Machine-learning estimates, not calculations

With ML-estimated r²SCAN+rVV10, we obtain for a ScPd3 (111) (Pm-3m)/LaB6 (111) (Pm-3m) junction a work of interfacial separation of 3.33 J/m².

Calculations on a NiSi (011) (Pnma)/Au (110) (Fm-3m) junction with ML-estimated r²SCAN+rVV10 yield a work of interfacial separation of 2.58 J/m².

Calculations on a Rh2P (111) (Fm-3m)/SrCaSi (100) (Pnma) junction with ML-estimated r²SCAN+rVV10 (remark: this method failed a lab check: work of separation) yield a work of interfacial separation of 1.83 J/m².

With ML-estimated r²SCAN+rVV10, we obtain for a TaB2 (10-12) (P6/mmm)/ZrGe2 (010) (Cmcm) junction a work of interfacial separation of 3.35 J/m².

Calculations on a Ni3Si (110) (Pm-3m)/Ir (110) (Fm-3m) junction with ML-estimated r²SCAN+rVV10 yield a work of interfacial separation of 5.74 J/m².

With ML-estimated r²SCAN+rVV10, we obtain for a Zr2InN (0001) (P63/mmc)/CuAl2 (211) (I4/mcm) junction a work of interfacial separation of 3.67 J/m².

Calculations on P6/mmm NbAu2(10-10) on R-3c Zr3O(10-11) with ML-estimated r²SCAN+rVV10 yield a work of interfacial separation of 3.87 J/m².

Calculations on a PtSn2 (111) (Fm-3m)/HgF2 (110) (Fm-3m) junction with ML-estimated r²SCAN+rVV10 (remark: this method failed a lab check: work of separation) yield a work of interfacial separation of 1.46 J/m².

With ML-estimated r²SCAN+rVV10, we obtain for a TaN (10-10) (P-6m2)/ScN (100) (Fm-3m) junction (remark: this method failed a lab check: work of separation) a work of interfacial separation of 1.06 J/m².

With ML-estimated r²SCAN+rVV10, we obtain for a Sb2Te2Se (0001) (R-3m)/YScO3 (110) (Pnma) junction a work of interfacial separation of 0.35 J/m².

Calculations on a LaCuO3 (11-20) (R-3c)/HfPdSn (110) (F-43m) junction with ML-estimated r²SCAN+rVV10 (remark: this method failed a lab check: work of separation) yield a work of interfacial separation of 3.91 J/m².

Calculations on Pm-3m ScPt3(111) on P21/c MoO2(100) with ML-estimated r²SCAN+rVV10 yield a work of interfacial separation of 2.46 J/m².

With ML-estimated r²SCAN+rVV10, we obtain for a Mg (10-11) (P63/mmc)/MoTe2 (0001) (P63/mmc) junction (remark: this method failed a lab check: work of separation) a work of interfacial separation of 0.55 J/m².

With ML-estimated r²SCAN+rVV10, we obtain for Cu (001) deposited on X1 oxyorthosilicate-type La2SiO5 (100) (remark: this method failed a lab check: a work of adhesion's change between two substrates) a work of separation (WoS) of 1.09 J/m².

With ML-estimated r²SCAN+rVV10, we obtain for a PdTe (10-10) (P63/mmc)/CrO2 (110) (P42/mnm) junction a work of interfacial separation of 0.79 J/m².

Calculations on a NbGa3 (001) (I4/mmm)/YN (100) (Fm-3m) junction with ML-estimated r²SCAN+rVV10 (remark: this method failed a lab check: work of separation) yield a work of interfacial separation of 1.31 J/m².